Estimates, from a fitted model

Columns: ML-estimated bandgap [eV]; ML-estimated thermal conductivity [W/(m K)]; ML-estimated linear thermal expansion coefficient [×10⁻⁶ K⁻¹]; ML-estimated θ_D [K]
NaSb0.3Se0.7 = 1.65, 0.80, 30.0, 210
AgPS2 = 2.52, 0.72, 16.3, 200
C1 F2 O3 Sr1 Zn1 = 6.19, 1.78, 16.7, 380
Cs<sub>2</sub>SiS<sub>0.05</sub>Se<sub>3.95</sub> = 2.27, 0.50, 28.9, 130
Gd2 S12 Se3 W1 = 1.74, 1.26, 16.5, 200
Rb<sub>0.25</sub>Cs<sub>0.75</sub>NaS (rubidium cesium sodium sulfide) = 3.27, 0.85, 31.7, 210
Gd2AgPS2 = 1.45, 1.12, 11.7, 260
CeCdS<sub>3</sub> (cerium cadmium sulfide) = 1.91, 1.37, 10.8, 260
NbH6Hf2SeCl5 = 1.76, 1.67, 19.4, 200
K<sub>0.99</sub>Na<sub>0.01</sub>SrFe<sub>5</sub>O<sub>9</sub> [P2<sub>1</sub>/c, monoclinic] = 1.84, 3.48, 9.9, 410
I1 Li6 P1 Se5 = 2.68, 1.12, 25.3, 220
Bi<sub>2</sub>Te<sub>2.46</sub>Se<sub>0.54</sub> = 0.23, 1.10, 15.3, 160
AlAs<sub>0.29</sub>Sb<sub>0.71</sub> [F-43m, cubic] = 1.61, 22.1, 4.4, 320
MoS0.82Se1.18 [P63/mmc] = 1.65, 34.1, 8.5, 270
Ba<sub>6</sub>ZrO<sub>8</sub> (barium zirconium oxide) = 4.11, 1.26, 12.7, 310
Cd<sub>2.6</sub>P<sub>2</sub>Zn<sub>0.4</sub> = 0.79, 2.12, 14.5, 230
Fe1 Ge2 S6 Sr1 = 1.82, 1.17, 12.5, 270
Ca1 Li2 S4 Si1 = 4.31, 2.48, 16.5, 380
Zn6BiB3S12 = 2.34, 1.43, 9.9, 280
Bi2 Cl11 S4 Sb2 Y1 = 2.15, 0.55, 22.5, 170
ErNbS<sub>3.6</sub>O<sub>0.4</sub> = 1.61, 1.36, 9.8, 300
AlTa<sub>4</sub>Se<sub>8</sub> (aluminum tantalum selenide) = 0.19, 1.73, 9.7, 240